Formula  Symmetry  System  Theory  Remark  Result
ZrGe2 on AlGaN2(0001)  -  -  ML-r2SCAN  -  interface energy 1.13 J/m²
hexagonal BN$_{2}$  P$\bar{6}$m2  -  ML-r2SCAN  -  electronic permittivity 4.48
tetragonal Sc$_{5}$Ir$_{4}$In  P4/mmm  -  ML-r2SCAN  -  formation energy -1.00 eV per atom
tetragonal CuSi$_{4}$Pt$_{5}$  P4/mmm  -  ML-r2SCAN  -  plasma frequency 5.90 eV
cubic Ca$_{3}$Ta$_{3}$Br$_{14}$F$_{7}$  Pm$\bar{3}$m  -  ML-r2SCAN  -  hole mass 2.17 m_e
rhombohedral Ca$_{3}$GeCu$_{8}$  R$\bar{3}$m  -  ML-r2SCAN  -  plasma frequency 4.23 eV
cubic Zr$_{35}$Co$_{3}$Cu$_{8}$Si$_{21}$Mo$_{5}$  Fm$\bar{3}$m  -  ML-r2SCAN  -  estimated band gap 0.00 eV
orthorhombic Na$_{3}$BeF$_{5}$  Fmm2  -  ML-r2SCAN  -  electron effective mass 0.62 electron masses
triclinic BaLu$_{2}$Si$_{2}$O$_{7}$F$_{2}$  P$\bar{1}$  O-on-F antisite (OF)  ML-r2SCAN with HSE06 band edges  further charges may be stable  transition level above valence band (+1/0) 0.42 eV
monoclinic YSc$_{3}$(BO$_{3}$)$_{4}$  C2/c  -  ML-r2SCAN  -  electronic permittivity 3.49
(01$\bar{1}$8) trigonal LaTa$_{2}$N$_{3}$ surface  P$\bar{3}$m1  -  ML-r2SCAN  -  work function 2.24 eV
(116) tetragonal AgSc$_{2}$AsTe$_{2}$ surface  I$\bar{4}$m2  from the bulk band edges  ML-HSE06  -  ionization energy 5.03 eV
(101) tetragonal YPd$_{2}$Au surface  I4/mmm  -  ML-r2SCAN  -  surface energy 1.45 J/m²
(121) monoclinic La$_{3}$FeSc$_{4}$O$_{12}$ surface  Pm  -  ML-r2SCAN  -  surface energy 1.27 J/m²
amorphous Te$_{61}$S$_{18}$Ge$_{13}$Ga$_{8}$  -  -  an ML model of a learned potential  -  density 4.95 g/cm³
(110) cubic NaS$_{2}$ surface  Pa$\bar{3}$  -  an ML model of the study of adsorption in HSE06 (starting from r2SCAN+rVV10's structures)  -  adsorption energy of S by HSE06 0.36 eV
Nb-terminated 211 MAX-type Nb$_{2}$AlC(0001)/Nb(110) interface  -  -  ML-r2SCAN+rVV10  this method failed a lab check  work of separation 4.95 J/m²
tetragonal Na$_{2}$BeCdF$_{6}$  I4/m  -  ML-r2SCAN  -  electron effective mass 0.62 electron masses
beta-Ag$_{8}$SnSe$_{6}$  -  -  ML-HSE06  -  estimated band gap 0.81 eV
amorphous Te$_{48}$S$_{31}$Ge$_{21}$  -  -  an ML model of a learned potential  -  density 4.36 g/cm³
(01$\bar{1}$2) rhombohedral LiInSeS surface  R3m  -  ML-RPBE  -  adsorption energy of CO by RPBE -0.21 eV
Au(111) with a BaF$_{2}$(111) overlayer  -  -  ML-r2SCAN+rVV10  this method failed a lab check  work of separation 0.54 J/m²
orthorhombic CsClO$_{4}$  -  -  ML-r2SCAN  -  static dielectric constant 5.40
amorphous Si52B35Cr13 oxide  -  -  ML-r2SCAN+rVV10  a learned potential made the glass  density 2.37 g/cm³
two-layer NbFeTe$_{3}$  -  -  ML-r2SCAN+rVV10  this method failed a lab check  work of separation 0.336 J/m²
(100) orthorhombic K$_{3}$(CO$_{3}$)$_{2}$ surface  Pnnm  -  ML-r2SCAN  -  work function 4.85 eV
monoclinic BaSi$_{7}$N$_{10}$  Pc  Ta on the N site (TaN)  ML-r2SCAN with HSE06 band edges  further charges may be stable  transition level above valence band (0/-1) 3.67 eV
Ir(100)–single-layer Bi$_{2}$Se$_{3}$ interface  -  -  ML-r2SCAN+rVV10  -  unrelaxed work of separation 3.33 J/m²
cubic CaCd$_{3}$Se$_{4}$  P$\bar{4}$3m  K at an interstitial site (K$_\text{i}$), at the defect's most favorable μ limit  ML-r2SCAN+rVV10 with HSE06 band edges  further charges may be stable  formation energy with Fermi level in mid gap 0.33 eV
orthorhombic CaMgNbC$_{10}$N$_{11}$  Pmm2  -  ML-r2SCAN  -  hole mass 3.3 m_e
CuTa2O6  P-1  -  ML-r2SCAN, with HSE06's ε∞  -  static dielectric constant 15.1
rhombohedral LuMg$_{9}$In$_{5}$N$_{12}$  R$\bar{3}$m  -  ML-r2SCAN  -  estimated band gap 0.93 eV